# Estimates from a network trained on simulations for real and hypothetical materials

ML-DD-RSH-CAM run on Na2GeOS2 in Cmc21, O vacancy (remark: further charges may be stable) finished: E(+/0) - E_VBM = 1.80 eV
ML-r2SCAN+rVV10 run on Ag2TiSe3 in C2/m finished: bulk modulus = 54 GPa